Compound; Functional; Remark; Work of interfacial separation per unit area [J m⁻²]
Pd(111) on HfN(110) (rock salt structure); ML-r2SCAN+rVV10; this method failed a lab check; 4.25
tantalum(110) in contact with ruthenium diboride (210); ML-r2SCAN+rVV10; this method failed a lab check; 4.79
silver(111) in contact with lithium tantalate (112̄0); ML-r2SCAN+rVV10; this method failed a lab check; 0.69
thallium(0001) in contact with C49-structured titanium disilicide (010); ML-r2SCAN+rVV10; this method failed a lab check; 1.18
Sb(0001) on Mo2C(111) (ζ-Fe2N structure); ML-r2SCAN+rVV10; this method failed a lab check; 1.99
rhenium(0001) in contact with strontium fluoride (111); ML-r2SCAN+rVV10; this method failed a lab check; 0.55
nickel(001) in contact with strontium orthotitanate (001); ML-r2SCAN+rVV10; this method failed a lab check; 1.32
Sc(0001) on Ga-ended Ti2GaC(0001) (211 MAX structure); ML-r2SCAN+rVV10; this method failed a lab check; 3.43
rhodium(001) in contact with potassium chloride (110); ML-r2SCAN+rVV10; this method failed a lab check; 0.68
magnesium(0001) in contact with magnesium aluminate (001); ML-r2SCAN+rVV10; this method failed a lab check; 0.46
bismuth(0001) in contact with zirconium monosilicide (210); ML-r2SCAN+rVV10; this method failed a lab check; 0.88
nickel(001) in contact with lithium chloride (001); ML-r2SCAN+rVV10; this method failed a lab check; 0.56
platinum(001) in contact with N-ended ditantalum nitride (1̄21̄1); ML-r2SCAN+rVV10; this method failed a lab check; 4.56
Ir(001) on BaSO4(001) (baryte structure); ML-r2SCAN+rVV10; this method failed a lab check; 0.65
CuZn(110) in contact with niobium nitride (110); ML-r2SCAN+rVV10; this method failed a lab check; 2.73
palladium(001) in contact with palladium silicide (101̄1); ML-r2SCAN+rVV10; this method failed a lab check; 3.34
CuPd(110) in contact with niobium pentoxide (100); ML-r2SCAN+rVV10; this method failed a lab check; 1.05
nickel(001) in contact with platinum silicide (011); ML-r2SCAN+rVV10; this method failed a lab check; 3.62
iron(110) in contact with yttrium monosilicide (111); ML-r2SCAN+rVV10; this method failed a lab check; 3.11
lead(111) in contact with strontium hafnate (001); ML-r2SCAN+rVV10; this method failed a lab check; 0.59
CuPd(110) in contact with BaO-ended barium titanate (001); ML-r2SCAN+rVV10; this method failed a lab check; 0.82
silver(001) in contact with barium tungstate (001); ML-r2SCAN+rVV10; this method failed a lab check; 0.49
thallium(0001) in contact with titanium monoboride (101); ML-r2SCAN+rVV10; this method failed a lab check; 1.66
antimony(0001) in contact with disilicon dinitride oxide (110); ML-r2SCAN+rVV10; this method failed a lab check; 0.53
gold(001) in contact with Sn-ended zirconium tin carbide (0001); ML-r2SCAN+rVV10; this method failed a lab check; 2.51
lithium(110) in contact with sodium tantalate (120); ML-r2SCAN+rVV10; this method failed a lab check; 1.26
zinc(0001) in contact with zinc blende-structured silicon carbide (110); ML-r2SCAN+rVV10; this method failed a lab check; 1.82
titanium(0001) in contact with Sr-ended strontium molybdate(IV) (001); ML-r2SCAN+rVV10; this method failed a lab check; 2.14
scandium(0001) in contact with yttrium hexaboride (111); ML-r2SCAN+rVV10; this method failed a lab check; 3.13
palladium(001) in contact with rutile-structured titanium dioxide (101); ML-r2SCAN+rVV10; this method failed a lab check; 1.35
palladium(001) in contact with V-ended vanadium diboride (0001); ML-r2SCAN+rVV10; this method failed a lab check; 5.50
iridium(111) in contact with hafnium carbide (001); ML-r2SCAN+rVV10; this method failed a lab check; 3.53